According to ML-r²SCAN+rVV10, zinc-blende AlSb (100) covered by orthorhombic RuAs2 (101), fit 2 (remark: this method failed a lab check) has a work of separation (WoS) of 1.89 J m⁻².
According to ML-r²SCAN+rVV10, orthorhombic GeSe (100) covered by hexagonal MoC (10-11) (remark: this method failed a lab check) has a work of separation (WoS) of 1.94 J m⁻².
According to ML-r²SCAN+rVV10, tetragonal NiF2 (100) covered by trigonal CaMg2As2 (10-11) (remark: this method failed a lab check) has a work of separation (WoS) of 0.80 J m⁻².
At the ML-r²SCAN+rVV10 level, monoclinic ScAl3N4 (010) [wurtzite (11-20)] covered by trigonal MgI2 (0001) (remark: this method failed a lab check) shows a work of separation (WoS) of 0.30 J m⁻².
At the ML-r²SCAN+rVV10 level, hexagonal V2AlC (0001) covered by AlB2-type YSi2 (11-20) (remark: this method failed a lab check) shows a work of separation (WoS) of 3.72 J m⁻².
According to ML-r²SCAN+rVV10, cubic ZnS (111)A covered by orthorhombic V3B4 (001) (remark: this method failed a lab check) has a work of separation (WoS) of 2.25 J m⁻².
At the ML-r²SCAN+rVV10 level, orthorhombic Sb2Se3 (100) covered by tetragonal SnO2 (101) (remark: this method failed a lab check) shows a work of separation (WoS) of 0.57 J m⁻².
According to ML-r²SCAN+rVV10, tetragonal CuInSe2 (110) covered by monoclinic Ta2Se3 (10-1) (remark: this method failed a lab check) has a work of separation (WoS) of 0.35 J m⁻².
According to ML-r²SCAN+rVV10, rhombohedral KHoS2 (0001) covered by hexagonal MoTe2 (0001) (remark: this method failed a lab check) has a work of separation (WoS) of 0.23 J m⁻².
According to ML-r²SCAN+rVV10, TiSi2 (001) (Fddd) covered by orthorhombic P2O5 (100), fit 2 (remark: this method failed a lab check) has a work of separation (WoS) of 0.44 J m⁻².
At the ML-r²SCAN+rVV10 level, trigonal BeF2 (10-10) covered by MAX-phase Ti2AlN (0001) (remark: this method failed a lab check) shows a work of separation (WoS) of 1.74 J m⁻².
At the ML-r²SCAN+rVV10 level, hexagonal ZnS (10-10) covered by orthorhombic MgB4 (101) (remark: this method failed a lab check) shows a work of separation (WoS) of 1.29 J m⁻².
At the ML-r²SCAN+rVV10 level, tetragonal MgF2 (100) covered by tetragonal InGaSb2 (112) [zincblende (110)] (remark: this method failed a lab check) shows a work of separation (WoS) of 0.31 J m⁻².
At the ML-r²SCAN+rVV10 level, cubic Rb2Se (111) covered by δ-Ni2Si (001) (remark: this method failed a lab check) shows a work of separation (WoS) of 0.71 J m⁻².
At the ML-r²SCAN+rVV10 level, fcc Au (111) covered by monoclinic TaSb2 (10-1) (remark: this method failed a lab check) shows a work of separation (WoS) of 1.36 J m⁻².
At the ML-r²SCAN+rVV10 level, Pnma MoO3(100) on I4/mmm Sr2TiO4(001) (remark: this method failed a lab check) shows a work of separation (WoS) of 0.53 J m⁻².
At the ML-r²SCAN+rVV10 level, orthorhombic GeAsSe (001) covered by orthorhombic TiGe2 (111) (remark: this method failed a lab check) shows a work of separation (WoS) of 0.35 J m⁻².
At the ML-r²SCAN+rVV10 level, cubic Na2S (110) covered by cubic CoSi2 (111) (remark: this method failed a lab check) shows a work of separation (WoS) of 0.80 J m⁻².
At the ML-r²SCAN+rVV10 level, tetragonal TaMoN (001) covered by antifluorite Ir2P (110) (remark: this method failed a lab check) shows a work of separation (WoS) of 2.68 J m⁻².
According to ML-r²SCAN+rVV10, F-43m CuI(110) on P-3m1 HfSe2(0001) (remark: this method failed a lab check) has a work of separation (WoS) of 0.15 J m⁻².
According to ML-r²SCAN+rVV10, orthorhombic BaSiO3 (001) covered by cubic YB12 (110) (remark: this method failed a lab check) has a work of separation (WoS) of 1.36 J m⁻².
At the ML-r²SCAN+rVV10 level, cubic CsPbF3 (100) covered by cubic ScAl3 (111) (remark: this method failed a lab check) shows a work of separation (WoS) of 0.82 J m⁻².
At the ML-r²SCAN+rVV10 level, I4/mmm Rb2HgO2(001) on P4/nmm AgLaOS(001) (remark: this method failed a lab check) shows a work of separation (WoS) of 0.82 J m⁻².
According to ML-r²SCAN+rVV10, orthorhombic AgCu2PS4 (010) covered by cubic CdTe (100) (remark: this method failed a lab check) has a work of separation (WoS) of 0.32 J m⁻².
At the ML-r²SCAN+rVV10 level, tetragonal ThOS (001) covered by cubic ZrN (100) (remark: this method failed a lab check) shows a work of separation (WoS) of 1.15 J m⁻².
According to ML-r²SCAN+rVV10, pyrochlore Mn2Sc2O7 (110) covered by cubic ScPdSb (110) (remark: this method failed a lab check) has a work of separation (WoS) of 1.93 J m⁻².
At the ML-r²SCAN+rVV10 level, cubic SnF3 (100) covered by hexagonal PtSb (10-10) (remark: this method failed a lab check) shows a work of separation (WoS) of 0.25 J m⁻².
At the ML-r²SCAN+rVV10 level, Pm-3m SrTiO3(100) on Pnma GeSe(100), fit 3 (remark: this method failed a lab check) shows a work of separation (WoS) of 0.59 J m⁻².
At the ML-r²SCAN+rVV10 level, orthorhombic Pd3S (001) covered by cubic LaSn3 (110) (remark: this method failed a lab check) shows a work of separation (WoS) of 2.68 J m⁻².
At the ML-r²SCAN+rVV10 level, orthorhombic AlInN2 (100) [wurtzite (11-20)] covered by orthorhombic CaTiO3 (010) (remark: this method failed a lab check) shows a work of separation (WoS) of 3.07 J m⁻².
At the ML-r²SCAN+rVV10 level, tetragonal CdZnTe2 (100) [zincblende (110)] covered by rock-salt PaN (100) (remark: this method failed a lab check) shows a work of separation (WoS) of 1.15 J m⁻².
According to ML-r²SCAN+rVV10, Fm-3m NaI(110) on I222 Ag2BaSnSe4(001) (remark: this method failed a lab check) has a work of separation (WoS) of 0.35 J m⁻².